Estimated by a model fitted to DFT

Within surrogate DFT-HSE06, an arsenic–nickel defect pair (As<sub>Si</sub>–Ni<sub>i</sub>) in 4H-CSi in P6<sub>3</sub>mc is found to have a binding energy for neutral pair from neutral constituents (positive = bound) of 0.82 eV.